# Output of a DFT surrogate for real and hypothetical materials

Sr<sub>2</sub>PdPbAu (P4/mbm)
functional: ML-DFT-r2SCAN
interband ε2 (1 eV): 20.4

Ca2Zr3Ta6Zn (R-3m)
functional: ML-DFT-r2SCAN
interband ε2 (1 eV): 42.9

Na<sub>2</sub>SrZn<sub>4</sub> (P4/mbm)
functional: ML-DFT-r2SCAN
interband ε2 (1 eV): 32.8

Zr<sub>12</sub>AlZn<sub>2</sub>Cr<sub>3</sub> (P4/mcc)
functional: ML-DFT-r2SCAN
interband ε2 (1 eV): 46.1